| Compound | Method | Remark | Young's modulus [GPa] |
|---|---|---|---|
| amorphous Zr0.71Ge0.1Ga0.1Si0.09O1.95 | ML-r²SCAN+rVV10 | a learned potential made the glass | 123 |
| amorphous Ta0.45W0.28Ge0.19Ti0.08O2.505 | ML-r²SCAN+rVV10 | a learned potential made the glass | 61 |
| amorphous Hf0.69Al0.23Te0.08OxNy (N/(N+O) = 0.17) | ML-r²SCAN+rVV10 | a learned potential made the glass | 148 |
| amorphous Co86W9Ga5 | ML-r2SCAN | a learned potential made the glass; the modulus is about 15% above a fully relaxed glass's | 165 |
| amorphous Al0.75Mg0.23Ga0.02O1.385 | ML-r²SCAN+rVV10 | a learned potential made the glass | 145 |
| amorphous Si0.61Al0.2B0.12Ba0.07O1.77 | ML-r²SCAN+rVV10 | a learned potential made the glass | 60 |
| amorphous Hf87Nb8La5 oxide | ML-r²SCAN+rVV10 | a learned potential made the glass | 140 |
| amorphous Ta0.61Zn0.25Ga0.14O1.985 | ML-r²SCAN+rVV10 | a learned potential made the glass | 92 |
| amorphous In93Ir7 oxide | ML-r²SCAN+rVV10 | a learned potential made the glass | 107 |
| amorphous Ge0.7Ti0.12Hf0.12Te0.06O2 | ML-r²SCAN+rVV10 | a learned potential made the glass | 57 |
| amorphous Sn0.47In0.34Ga0.19O1.735 | ML-r²SCAN+rVV10 | a learned potential made the glass | 121 |
| amorphous Ge0.59Zr0.35Pb0.06O1.94 | ML-r²SCAN+rVV10 | a learned potential made the glass | 75 |
| amorphous Ge10Se8Te82 | ML-r²SCAN+rVV10 | a learned potential made the glass | 18.6 |
| amorphous Si52Al26Ca22 oxide | ML-r²SCAN+rVV10 | a learned potential made the glass | 77 |
| amorphous Si68Co20Ba12 oxide | ML-r²SCAN+rVV10 | a learned potential made the glass | 58 |
| amorphous Si0.61La0.24B0.15O1.805 | ML-r²SCAN+rVV10 | a learned potential made the glass | 61 |
| amorphous N57P43 (mass density 2.540 g cm⁻³) | ML-r²SCAN+rVV10 | a learned potential made the glass | 179 |
| amorphous Si65Ta35 at 2.671 g/cm³ | ML-r²SCAN+rVV10 | a learned potential made the glass | 186 |
| amorphous Al0.48Si0.43Ba0.09OxNy (N/(N+O) = 0.4) | ML-r²SCAN+rVV10 | a learned potential made the glass | 139 |
| amorphous Ba0.53Ta0.47O1.705 | ML-r²SCAN+rVV10 | a learned potential made the glass | 50.7 |
| amorphous Zr0.63La0.19Ti0.13Hf0.05O1.905 | ML-r²SCAN+rVV10 | a learned potential made the glass | 123 |
| amorphous Sn71Y29 oxynitride with 33% N | ML-r²SCAN+rVV10 | a learned potential made the glass | 116 |
| amorphous In0.81Ta0.19O1.69 | ML-r²SCAN+rVV10 | a learned potential made the glass | 105 |
| amorphous Co38Fe34P15Zr13 | ML-r2SCAN | a learned potential made the glass; the modulus is about 15% above a fully relaxed glass's | 146 |